Provenance: each value below was estimated by a machine-learned model emulating the named method, and none was calculated or measured. Some random noise has been added.

Note that the ML-hybrid DFT (HSE06) binding energy (neutral pair from neutral constituents, positive means attraction) for O on Ge's site next to interstitial Ta in diamond-cubic Ge (Fd-3m) is about 3.0 eV.
ML-hybrid DFT (HSE06) predicts the Eb (positive means attraction) for neutral defects for Ti on Si's site next to vanadium on Si's site in diamond cubic Si (Fd-3m) to be 1.41 eV.
The entry for the Zn2Ge2V cluster in diamond cubic silicon (Fd-3m) (remark: all defects neutral) records the ML-hybrid DFT (HSE06) cumulative binding energy as 4.8 eV.
What does ML-hybrid DFT (HSE06) give for the stepwise interstitial binding energy of an extra Li atom between lattice sites held at a vacancy with two Zn on neighbouring lattice sites in silicon (remark: all defects neutral)? 1.3 eV.
Result for the lithium-titanium pair (Li_i–Ti_i) in Si-I, ML-hybrid DFT (HSE06) level, Eb for neutral defects (positive if bound): about 0.8 eV.
The interstitial trapping energy that ML-hybrid DFT (HSE06) assigns to the defect in diamond-cubic Ge (Fd-3m) made by adding interstitial Au to a dopant-vacancy complex of composition Bi4V (remark: all defects neutral) is 0.5 eV.
For reference, the ML-hybrid DFT (HSE06) binding energy (positive if they attract) (between neutral defects) for Fe(i)-Ni(Ge) in diamond-cubic germanium is 1.8 eV.
Estimated binding energy (positive if they attract) (between neutral defects) for Zr on Ge's site next to interstitial Ni in diamond-cubic Ge (Fd-3m) (ML-hybrid DFT (HSE06)): 2.28 eV.
Result for Nb on Ge's site next to interstitial Pd in diamond-cubic Ge (Fd-3m), ML-hybrid DFT (HSE06) level, association energy for neutral defects (> 0 is attractive): about 1.2 eV.
For the binding energy for neutral pair from neutral constituents (positive if bound) for the Se_Si-W_Si associate in diamond cubic silicon, the ML-hybrid DFT (HSE06) value is 1.4 eV.
Using ML-hybrid DFT (HSE06), we find that the binding energy (positive if they attract) (between neutral defects) for an yttrium–chromium defect pair (Y_Si–Cr_Si) in diamond cubic silicon is 2.1 eV.
Evaluating the association energy for neutral defects (positive = bound) for the Ta–W complex (Taᵢ–W(Ge)) in diamond-cubic Ge (Fd3̄m, no. 227) with ML-hybrid DFT (HSE06) gives about 2.3 eV.
With ML-hybrid DFT (HSE06), the sequential binding energy (energy with which the preformed neutral cluster holds one further neutral interstitial) for diamond-cubic germanium containing a single Zr interstitial attached to a dopant-vacancy complex of composition In2V is 2.0 eV.
The ML-hybrid DFT (HSE06) interstitial trapping energy (energy before capture minus energy after, neutral charge states throughout) for the complex formed when a single Nb interstitial joins a complex of one vacancy and two Al on adjoining lattice sites in Si-I is 2.12 eV.
Next is F on Ge's site next to Y on Ge's site in zinc-blende SiGe (F-43m, an ordered alloy), where ML-hybrid DFT (HSE06) puts the pairing energy for neutral defects (isolated defects minus complex) at 3.0 eV.
The table lists the ML-hybrid DFT (HSE06) incremental binding energy (separate cluster and interstitial minus the combined complex, all neutral) for a single Zn interstitial attached to a vacant site bordered by two Ge in substitutional positions in diamond cubic elemental silicon as 5.06 eV.
As for Ag on Ge's site next to vanadium on Ge's site in diamond-cubic Ge (Fd-3m), the binding energy (positive if they attract) (between neutral defects) with ML-hybrid DFT (HSE06) comes out at 1.0 eV.
As for the Pt_i defect trapped by the Sb2V complex in diamond-cubic Ge, the sequential binding energy (energy with which the preformed neutral cluster holds one further neutral interstitial) with ML-hybrid DFT (HSE06) comes out at 3.3 eV.
